# ML estimates for materials that may not exist

crystal; symmetry; theory; θD [K]
Sr2Mg5Sn3N2; Cmmm, no. 65; ML-r2SCAN meta-GGA; 367
Ca2Cu(PO4)2; C2/m, no. 12; ML-r2SCAN meta-GGA; 426
NiRh2Cu; P4mm, no. 99; ML-r2SCAN meta-GGA; 444
Pt7Mn2Te2; Imm2; ML-r2SCAN meta-GGA; 223
K4VO4(OH); P1, no. 1; ML-r2SCAN meta-GGA; 322
Sc2GeTe; R3m, no. 160; ML-r²SCAN+rVV10; 332
Ti3Mn2P; P4_132, no. 213; ML-r2SCAN meta-GGA; 548
Bi6BaO4(PO4)4; P-1; ML-r2SCAN meta-GGA; 308
Li6Ge2S7; C2/c; ML-r2SCAN meta-GGA; 326
Hf2V2O7; P1, no. 1; ML-r²SCAN+U; 473
YPdZnGa2; I-4m2, no. 119; ML-r2SCAN meta-GGA; 270
Al6Fe3Te6Pb2; P2_1, no. 4; ML-r2SCAN meta-GGA; 229